ML-HSE06 gives CdNiCl4 (P3m1, #156) an estimated band gap of 4.22 eV.
ML-r2SCAN+rVV10 predicts that a (0001) slab of Rb4La3SbS8 (R-3m, #166) (from the bulk band edges) has an ionization energy of 2.25 eV.
an ML model of a dielectric-dependent hybrid with spin–orbit coupling predicts that the β-Al1.5In0.5O3–β-AlIn0.5Ga0.5O3 heterointerface grown on β-Al0.75Ga1.25O3(001) (remark: this method failed a lab check) has an electron barrier from the first layer into the second of -0.72 eV.
ML-r2SCAN+rVV10 with HSE06 band edges predicts that Pna21 MgSiN2 (120)/P-31m Li2ZrF6 (10-11) has a valence offset (film less substrate) of 5.04 eV.
ML-r²SCAN predicts that Ca24.1Si21.4O30N24.5 glass (remark: a learned potential made the glass) has a static dielectric constant of 11.8.
ML-r2SCAN with HSE06's shift gives B39.8Al5.9O25.5N28.8 glass (remark: a learned potential made the glass; this method failed a lab check) an estimated Tauc gap of 4.92 eV.
ML-r²SCAN predicts that K2Sb4O11 (Pmma, #51) has a static dielectric constant of 12.7.
ML-r²SCAN gives SrCo2PdO6 (Fmmm) a static dielectric constant of 11.2.